Approximate values: calculated results with some random noise added.

What does approximate DFT-HSE06 give for the metastable (0/+1) donor level below the conduction band of the strontium–tantalum complex (Sr_{Hf}–Ta_{Hf}) in ordered Hf₀.₅Zr₀.₅O₂ (Pc, an ordered alloy) (remark: the host may rearrange around Sr_Hf–Ta_Hf(+1))? 4.24 eV.
Method: approximate DFT-HSE06; property: complex binding energy (energy cost of separating the pair) for neutral pair from neutral constituents; structure: Li on Mg's site next to a vacancy of Mg in MgO (Fm-3m); value: about 1.00 eV.
Evaluating the (+3/+4) transition level below the conduction band for the iron–vacancy complex (Fe_{Ti}–V_{O}) in tetragonal strontium titanate (remark: sensitive to the host's soft mode; the perfect host can distort, which the reference lacks) with approximate DFT-HSE06 gives about 3.5 eV.
What does approximate DFT-r2SCAN give for the change in the band offsets of GaAs relative to Ge of C substituting for Ge at the interface between GaAs and the Ge(001) substrate (0.78×10¹⁴ per cm²)? about 0.0 eV.
The approximate r²SCAN with HSE06 band edges prediction for the n-type Schottky barrier height of a MoB/GaAs(110) stack (remark: this method failed its lab check) is 0.1 eV.
